At the ML-r2SCAN level, eulytite-type bismuth germanate shows an effective mass of holes of 2.6 m_e.
At the ML-r²SCAN+rVV10 level, CdBi₂S₄ in C2/m, #12 shows an effective mass of holes of 0.8 m_e.
At the ML-r²SCAN+rVV10 level, Y₂Te₃ (yttrium(III) telluride) in R-3, #148 shows an effective mass of holes of 0.4 m_e.
According to ML-r²SCAN+rVV10, Rb4Na3Sc3Tl2Br18 in C2 has an effective mass of holes of 5 m_e.
According to ML-r²SCAN+rVV10, Cs2PtI4Cl2 in I4/mmm has an effective mass of holes of 1.0 m_e.
According to ML-r2SCAN, Cs2LiLu(AlO3)2 in Pbcm has an effective mass of holes of 6 m_e.
According to ML-HSE06 with spin-orbit coupling where it matters, averaged at 300 K, over all directions, Ga₂MgSiAs₄ in I-42m, #121 has a ⟨m_h*⟩ (HSE06) of 0.4 m_e.
At the ML-r²SCAN+rVV10 level, NbOSe₄Cl₄ in P-1, #2 shows an effective mass of holes of 5 m_e.
According to ML-r2SCAN, ZnBaH₄ in P1, #1 has an effective mass of holes of 1.1 m_e.
According to ML-r²SCAN+rVV10, Sn₂MnZrMg₂Cs₄S₁₂ in Fddd, #70 has an effective mass of holes of 3 m_e.
According to ML-r²SCAN+U, CrBe₂₃O₂₄ in P3m1, #156 has an effective mass of holes of 20 m_e.
According to ML-r²SCAN+rVV10, WTi₂O₇ in P-1, #2 has an effective mass of holes of 4 m_e.
According to ML-r²SCAN+U, CsFeC₂O₆ in R-3, #148 has an effective mass of holes of 5 m_e.
According to ML-r2SCAN, CaNi2O3 in Pmmn has an effective mass of holes of 1.6 m_e.
At the ML-r2SCAN level, TiTl₃OF₅ in P1, #1 shows an effective mass of holes of 2.2 m_e.
At the ML-r2SCAN level, LiNpO₆P in P-1, #2 shows an effective mass of holes of 23 m_e.